Zr$_3$Cu$_4$Si$_2$/InGaP$_2$(001) by ML-r2SCAN meta-GGA → interface energy -0.1 J/m²
I$_4$NaRb$_2$Tl (P$\bar{1}$) by ML-HSE06 hybrid DFT → predicted band gap 4.1 eV
Ag$_2$S$_4$W (I$\bar{4}$2m), sulfur–tungsten anti-site defect pair, charge: 0 by ML-r²SCAN+rVV10 → energy to exchange two nearby atoms 5.0 eV
AlN$_3$Sc$_2$ (P$\bar{3}$m1), C substitutional on N by ML-r²SCAN with HSE06 band edges (remark: further charges may be stable) → transition level above valence band (+1/0) 0.2 eV
FeCrTeO6 (P42nm), interstitial Te, in the growth that favours it most by ML-r²SCAN+rVV10 with HSE06 band edges (remark: further charges may be stable) → formation energy with Fermi level in mid gap 5.6 eV
glassy Ge$_{0.25}$Si$_{0.14}$As$_{0.16}$Se$_{0.45}$ by ML-r²SCAN+D3 (remark: a learned potential made the glass) → predicted gap without tail states 1.6 eV
(001) NSe$_4$Si$_5$Ti$_5$ surface (P4/n) by ML-r2SCAN meta-GGA → work function 5.1 eV
glassy Hf$_{0.75}$Al$_{0.25}$O$_{1.875}$ by ML-r2SCAN meta-GGA (remark: a learned potential made the glass) → static dielectric constant 17